ML estimates (not simulated directly):

| Compound | Symmetry | Theory | Result |
|---|---|---|---|
| BaMg₄Yb | Immm | ML-DFT (r2SCAN) | Drude plasma energy ħΩ_p 3.04 eV |
| Mg₂NiO₃(101̄3) surface | P3̄m1 | ML-DFT (r2SCAN) | ionization potential (IP) 4.60 eV |